GdScIrPtO8 [P4] / ML-r2SCAN / reflectance at 650 nm: 27 %
Y6TaV2Co9 [Amm2] / ML-r2SCAN / reflectance at 650 nm: 57 %